Estimates, from a fitted model

Table. ML-estimated modulus of elasticity [GPa].
Co2KS | 52
CaAlNb | 100
Zr2.28Ni2Sn0.72 | 166
La2 Pd4 S11 (C2/c) | 71
C2 Li2 Pd1 | 71
Ba3Rh(InN)3 | 66
Na1.7K0.3SeS4 (Fddd) | 23.3
Ho1 Se2 | 96
CrN0.8245As0.1455 | 343
Ti0.92Nb0.08C | 466
C4 Mo1 Nb1 Ta1 Ti1 | 491
Dy3Ta0.66Nb0.34O7 | 203
Pm2S3 | 98
PdBe12 | 263
Cu1 In2 | 74
Ti0.8Ga0.2 | 139